Estimates for ideal, clean interfaces

cubic PtSn2(111) on B2 PrHg(100); ML-predicted r²SCAN+rVV10; work of separation: 2.32 J/m²
Fd-3m HfMo2(100) on Cmc21 K2Se3(010); ML-predicted r²SCAN+rVV10 (remark: this method failed a lab check: work of separation); work of separation: 3.35 J/m²
Pnma Ir2Si(001) on F-43m ScPtSb(110); ML-predicted r²SCAN+rVV10 (remark: this method failed a lab check: work of separation); work of separation: 2.74 J/m²
I4/mmm Pt2Si(112) on C2/m TaAs2(20-1); ML-predicted r²SCAN+rVV10; work of separation: 2.21 J/m²
F-43m ZnTe(110) on I4/mmm KrF2(101); ML-predicted r²SCAN+rVV10; work of separation: 1.29 J/m²
cubic ZnTe(110) on rhombohedral KPrS2(10-14); ML-predicted r²SCAN+rVV10; work of separation: 0.4 J/m²
tetragonal Nb3B2(110) on orthorhombic Y3Ge5(010); ML-predicted r²SCAN+rVV10; work of separation: 2.84 J/m²
Pmn21 WTe2(001) on P42/ncm AuI(001); ML-predicted r²SCAN+rVV10 (remark: this method failed a lab check: work of separation); work of separation: 0.22 J/m²
cubic SiC2N4(110) on tetragonal ZnGeP2(110); ML-predicted r²SCAN+rVV10; work of separation: 0.41 J/m²
hexagonal MoP(0001) on β-DyH2(111); ML-predicted r²SCAN+rVV10; work of separation: 2.91 J/m²
NiAl(110) bonded to LaAlO3(10−14); ML-predicted r²SCAN+rVV10 (remark: this method failed a lab check: a work of adhesion's change between two substrates); work of separation: 1.57 J/m²
Im-3m Li(100) on P63mc MgTe(11-20); ML-predicted r²SCAN+rVV10 (remark: this method failed a lab check: work of separation); work of separation: 0.78 J/m²
tetragonal TiAl3(001) on cubic Yb(100); ML-predicted r²SCAN+rVV10; work of separation: 2.25 J/m²
P63/mmc Tm(10-10) on P4mm BaTiO3(110); ML-predicted r²SCAN+rVV10 (remark: this method failed a lab check: work of separation); work of separation: 2.7 J/m²
Pm-3n V3Ge(100) on R-3c ZnCO3(10-14); ML-predicted r²SCAN+rVV10 (remark: this method failed a lab check: work of separation); work of separation: 1.2 J/m²
tetragonal SnO2(100) on cubic PtP2(110); ML-predicted r²SCAN+rVV10; work of separation: 2.08 J/m²
hexagonal AuSn(10-11) on hexagonal TiSe(10-10); ML-predicted r²SCAN+rVV10; work of separation: 0.85 J/m²
V(110) bonded to SrSnO3(001); ML-predicted r²SCAN+rVV10 (remark: this method failed a lab check: a work of adhesion's change between two substrates); work of separation: 4.5 J/m²
hexagonal YCu5(11-21) on hexagonal HfB2(10-11); ML-predicted r²SCAN+rVV10; work of separation: 3.43 J/m²
Pm-3m LaPd3(111) on P-31m Ta2N(0001); ML-predicted r²SCAN+rVV10; work of separation: 3.86 J/m²
trigonal Si3N4(10-10) on orthorhombic LaGaO3(001); ML-predicted r²SCAN+rVV10; work of separation: 2.96 J/m²
Os(0001) bonded to CaMoO4(112); ML-predicted r²SCAN+rVV10 (remark: this method failed a lab check: a work of adhesion's change between two substrates); work of separation: 0.96 J/m²
tetragonal MgF2(100) on rhombohedral CaMgC2O6(10-14); ML-predicted r²SCAN+rVV10; work of separation: 0.86 J/m²
cubic BeS(111)B on cubic Li2S(111); ML-predicted r²SCAN+rVV10; work of separation: 0.86 J/m²